amorphous magnesium aluminum silicon oxide (Mg0.58Al0.27Si0.15O1.285)
functional: ML-r²SCAN
remark: a learned potential made the glass
predicted gap with tail states: 3.81 eV

amorphous Ga35Se65
functional: ML-r²SCAN+D3
remark: a learned potential made the glass
predicted gap without tail states: 1.79 eV

amorphous (Zr0.57Si0.43)O2
functional: ML-HSE06
remark: a learned potential made the glass
predicted gap with tail states: 5.20 eV

amorphous yttrium aluminum silicon oxide (Y0.56Al0.32Si0.12O1.56)
functional: ML-HSE06
remark: a learned potential made the glass
predicted gap with tail states: 5.26 eV

amorphous Se-Ge-Sb-As (34 at.% Ge, 18 at.% Sb and 8 at.% As, balance Se)
functional: ML-r²SCAN+D3
remark: a learned potential made the glass
predicted gap without tail states: 1.23 eV

amorphous yttrium silicon aluminum tantalum oxide (Y0.33Si0.32Al0.25Ta0.1O1.76)
functional: ML-HSE06
remark: a learned potential made the glass
predicted gap with tail states: 5.42 eV

amorphous Si33.4Al2.5O51.3N12.8
functional: ML-r²SCAN
remark: a learned potential made the glass
predicted gap with tail states: 4.07 eV

amorphous silicon lanthanum yttrium oxide (Si0.51La0.41Y0.08O1.755)
functional: ML-HSE06
remark: a learned potential made the glass
predicted gap with tail states: 5.74 eV

amorphous (Al0.65La0.35)2O3
functional: ML-HSE06
remark: a learned potential made the glass
predicted gap with tail states: 5.23 eV

amorphous AsSe
functional: ML-HSE06
remark: a learned potential made the glass
predicted gap without tail states: 2.07 eV

amorphous Si53Al40Sr7 oxide
functional: ML-r²SCAN
remark: a learned potential made the glass
predicted gap with tail states: 4.51 eV

amorphous Ge24.9Ta6.7Mg3.5O55.2N9.7
functional: ML-r²SCAN
remark: a learned potential made the glass
predicted gap with tail states: 2.99 eV